Machine-learning estimates, not calculations

Compound & Theory & Work of separation [J/m²] \\
\hline
CrB(010) (Cmcm)/LaSn3(100) (Pm-3m) interface & ML-estimated r2SCAN+rVV10 & 3.2 \\